ML estimates for known or invented materials.

1. RbAuS [Cmcm]: ML-r²SCAN+rVV10 B0 21 GPa